Read every value below as a machine-learned estimate of what the stated method would give, not as a calculation or measurement. Some random noise has been added.

The ML-estimated r2SCAN value of the interfacial work of separation for RuAl(110) in contact with rhombohedral perovskite-type LaAlO3(10-14) across an interface containing 12.3 atoms of F per square nanometre (remark: not checked against measurements) is 1.23 J/m2.
Entry for the first-neighbour pair formed by O at a site normally held by S and S at an interstitial site in ZnS (F-43m): ML-estimated HSE06 pair stabilization energy (energy saved by combining two neutral defects into a neutral complex) = 1.92 eV.
The ML-estimated HSE06 functional places the interstitial detachment energy (cost of moving the added interstitial far from the cluster, all species neutral) for the Co interstitial added to the In4V complex in silicon at 1.4 eV.
Applied to a pair of adjacent defects in SiGe comprising Br on the Si sublattice and one Na atom in place of a host Ge atom, ML-estimated HSE06 gives the pair binding energy (neutral charge states, negative if unbound) as 3.4 eV.
Based on ML-estimated HSE06, the binding energy (drop in energy from two distant neutral defects to one neutral pair) for an extra S atom on the monolayer as a nearest neighbour of a single Au adatom in monolayer MoTe2 is estimated at 1.78 eV.
What does ML-estimated r2SCAN give for the bulk-to-interface transfer energy (dopant energy at the best interface site minus that in the semiconductor) of interstitial H at the boundary between SiGe(110) and a film of Zr5Ge3 (remark: an idealized interface)? -1.1 eV.
For one Bi atom in place of a host N atom in the first coordination shell of an interstitial Ag atom in wurtzite AlN, ML-estimated HSE06 gives the pairing energy (isolated neutral defects minus neutral pair, positive if bound) as 0.0 eV.
System: one Mo atom in place of a host Ti atom paired with the Ti vacancy at nearest-neighbour distance in anatase TiO2 (remark: all defects neutral); functional: ML-estimated HSE06; pair binding energy: 2.38 eV.
We consider the interface between Ag(111) and VN(001) (rock salt structure) containing H impurities at 6.0e14 cm⁻² (remark: this method has passed no lab check, and failed one on pairs that react), for which the ML-estimated r2SCAN+rVV10 relaxed adhesion energy (work per area to split the interface, minimized over which surface keeps the impurity) is 1.3 J/m².
The ML-estimated HSE06 result for the pair binding energy of Al at an interstitial site directly beside O on the Ge sublattice in SiGe, ordered as zinc blende (the real alloy is random) (remark: all defects neutral) is 3.9 eV.
The relaxed work of separation (impurity left on the energetically preferred surface) obtained with ML-estimated r2SCAN+rVV10 for baddeleyite-type HfO2(111) coated with Ru(0001), with C at 13.3 atoms per nm² at the boundary (remark: this method failed a lab check: a work of adhesion's change between two substrates) is about 0.8 J/m2.
The predicted segregation energy (final minus initial energy as the dopant leaves the semiconductor interior for the best interface site) for one H atom in an interstitial position at the interface that Si(110) forms with Au (fcc) (remark: an idealized interface), using ML-estimated r2SCAN, is about -0.84 eV.
With exchange and correlation described by ML-estimated HSE06, the association energy (energy released on pairing, with all species neutral) for an empty Y lattice site in bixbyite Y2O3 after capturing the Pt interstitial is 8.5 eV.
At the ML-estimated r2SCAN+rVV10 level, the relaxed separation work (lower of the values for leaving the impurity on the film or on the substrate) for Au(111) bonded to rock salt-type NbN(001) with H at 0.62 monolayer coverage in between (remark: this method has passed no lab check, and failed one on pairs that react) is 1.3 J/m².
For a system consisting of Al on a host lattice site with a single Ga atom replacing Ge as its nearest neighbour in Ge (Fd-3m) (remark: all defects neutral), the ML-estimated HSE06 defect-pair binding energy is 0.34 eV.
Our ML-estimated r2SCAN estimate of the best-site segregation energy (interface minus semiconductor interior) for one Se atom in place of a host Si atom at the Tl (hcp)/SiGe(110) interface (remark: an idealized interface) is -2.7 eV.
Going by ML-estimated HSE06, the binding energy (energy released when two neutral defects form a neutral pair) for the nearest-neighbour pair of substitutional Ti on the In site and F substituting for P in InP should be about 0.7 eV.
The value we adopt for the ML-estimated HSE06 pair dissociation energy (energy needed to split the neutral pair into isolated neutral defects) of a defect pair in Si with a single Zn atom replacing Si next to a single W interstitial is 2.3 eV.
